Estimates for ideal, clean interfaces

NbIr3 (110) (Pm-3m) on top of ZrGe2 (001) (Cmcm) | ML-r2SCAN+rVV10 | W_sep 4.13 J/m²
Pd4Se (110) (P-42_1c) on top of LaOS (110) (Cmce) | ML-r2SCAN+rVV10 (remark: this method failed a lab check: work of separation) | W_sep 1.93 J/m²
YSe (100) (Fm-3m) on top of MoS2 (0001) (R3m) | ML-r2SCAN+rVV10 (remark: this method failed a lab check: work of separation) | W_sep 0.9 J/m²
NiSi2 (111) (Fm-3m) on top of Hf2Te (100) (C2/m) | ML-r2SCAN+rVV10 | W_sep 2.03 J/m²
Zr2Si (001) (I4/mcm) on top of RhSi (100) (P2_13) | ML-r2SCAN+rVV10 | W_sep 4.12 J/m²
Cs2TeCl6 (110) (Fm-3m) on top of K2PdCl4 (201) (P4/mmm) | ML-r2SCAN+rVV10 | W_sep 0.33 J/m²
MgCl2 (0001) (P-3m1) on top of K2Pt (111) (Fm-3m) | ML-r2SCAN+rVV10 | W_sep 0.18 J/m²
KCl (100) (Fm-3m) on top of K3Bi (0001) (P6_3/mmc) | ML-r2SCAN+rVV10 | W_sep 0.24 J/m²
Cmcm VB(001) on P4mm BaTiO3(210) | ML-r2SCAN+rVV10 (remark: this method failed a lab check: work of separation) | W_sep 2.28 J/m²
P-3m1 Sc2C(0001) on P-3m1 Ag2F(01-11) | ML-r2SCAN+rVV10 | W_sep 3.99 J/m²
ScGe (001) (Cmcm) on top of TaB2 (0001) (P6/mmm) | ML-r2SCAN+rVV10 | W_sep 3.34 J/m²
I4/m Nb4N5(001) on Fm-3m Cs2PtCl6(100) | ML-r2SCAN+rVV10 (remark: this method failed a lab check: work of separation) | W_sep 0.52 J/m²
Fd-3m ZrMo2(110) on P63/mcm Hf5Ge3(10-10) | ML-r2SCAN+rVV10 | W_sep 5.4 J/m²
Ni3B (011) (Pnma) on top of Ca2Ge (011) (Pnma) | ML-r2SCAN+rVV10 (remark: this method failed a lab check: work of separation) | W_sep 2.69 J/m²
Mo5Si3 (101) with a Ga (010) overlayer | ML-r2SCAN+rVV10 (remark: this method has passed no lab check, and failed one on pairs that react) | W_sep 2.98 J/m²
Y5Ge3 (0001) (P6_3/mcm) on top of CdS (111)B (F-43m) | ML-r2SCAN+rVV10 (remark: this method failed a lab check: work of separation) | W_sep 2.28 J/m²